compound  space group  theory  result
trigonal Ag2Sc2HfS6  P-31m  ML-DFT-r2SCAN  energy separation between the two highest valence bands 0.002 eV
orthorhombic Al3FeNi3Sn4Ru3  Imma  ML-DFT-r2SCAN  solar absorptance of an opaque sample 46.8 %